Calculated results with some random noise added

According to approximate HSE06, N on O's site next to a vacancy of Al in θ-Al2O3 (C2/m) (remark: N_O–v_Al(+4) may not be converged; N_O–v_Al can rearrange into a lower defect) has a location of ε(+4/+3) above the valence band edge of 0.47 eV.

According to approximate HSE06, Ti on the Hf sublattice as a nearest neighbour of substitutional N on the O site in monoclinic HfO2 has a ε(+2/-1) referenced to the valence band edge of 2.12 eV.

At the approximate HSE06 level, the nearest-neighbour configuration of the P-on-N substitution and a vacancy on the N sublattice in wurtzite GaN shows a location of ε(0/-1) above the valence band edge of 3.14 eV.

At the approximate HSE06 level, the Sb_Si-V_Si complex in diamond cubic Si (Fd-3m) shows a ε(+1/0) − E_V of 0.23 eV.

At the approximate HSE06 level, H at an interstitial site directly beside one Ta atom in place of a host Hf atom in HfZrO4 (Pc) (an ordered alloy) shows a 0/-1 thermodynamic level (from VBM) of 4.37 eV.

At the approximate HSE06 level, Hf on the Zr sublattice next to C at a site normally held by O in m-ZrO2 (remark: C_O–Hf_Zr(+6) may not be converged) shows a +6/+4 charge-state transition energy above the VBM of 2.37 eV.

At the approximate HSE06 level, the O_C-O_C pair in 4H-SiC (P63mc) (remark: O_C–O_C(+4) may not be converged) shows a +4/+2 thermodynamic level (from VBM) of 0.54 eV.